Estimates, from a fitted model

Columns: ML-estimated nanoindentation hardness [GPa]; ML-estimated volume per atom [Å^3]; ML-estimated Debye temperature [kelvins]; ML-estimated highest optical mode frequency [cm⁻¹]; ML-estimated formation enthalpy [eV/atom]
MnAl0.98Mg0.02CoNi = 5.3 12.1 452 336 -0.36
Sb10I10Fe40Mn40 = 4.21 15.7 293 313 -0.13
ScSiRh3 = 7.3 14.5 399 382 -1.0
YbAs3O9 = 6.9 13.5 372 1014 -2.0
TbPd2Ge2 = 3.62 18.0 277 260 -0.8
Pd0.37In0.63 = 4.23 19.6 241 179 -0.56
Ca2GeN = 3.96 21 394 546 -0.9
Lu2Sn2B2Ru6Rh = 8.2 15.0 329 544 -0.49
Sn2BS = 3.43 21 254 661 -0.26
AuBi10K8 = 0.91 38 131 154 -0.43
SrDyAgS3 = 2.24 23 263 274 -1.8
PdB2 = 15.4 9.3 489 810 -0.13
rhombohedral SrIn2GeSe6 (R3) = 3.02 27 194 279 -0.9
Si0.96Ge0.04 = 9.6 20 598 523 -0.05
O12W = 1.59 15.0 210 1482 -0.31
LiTmFe9P3O23 = 8.3 11.2 513 1067 -2.2
Ti0.95Nb0.05C = 30.7 10.6 910 620 -1.0
SrHoCuS3 = 2.88 22 287 290 -1.9
La0.63Zr0.37Si2 = 6.7 19.6 421 435 -0.68
SrCrAgSb2 = 2.60 25 190 221 -0.47
ScRh3B0.25C0.75 = 5.9 13.2 392 639 -0.64
RbTbZnSe3 = 1.69 28 191 229 -1.6
Rb7Yb3Ge2O12 = 4.83 17.8 277 732 -2.5
MgSiS3 = 3.36 19.8 390 586 -1.2
B0.0489Rh0.9291Ru0.026Pt0.006Ni0.006As = 8.5 15.2 332 364 -0.48
Ba8NiPBi6 = 1.69 39 147 230 -1.0
Im-3m HfGdFe = 3.45 21 224 210 -0.14
AgC = 3.13 15.6 257 1437 0.62
HgPd2S3 = 2.07 18.9 202 375 -0.34
HfVB4 = 22.7 8.8 806 910 -0.9
Ti1.236Zr1.236Al1.512Si0.016 = 8.1 18.6 393 390 -0.44
H5N3 = 0.75 8.0 343 3670 -0.06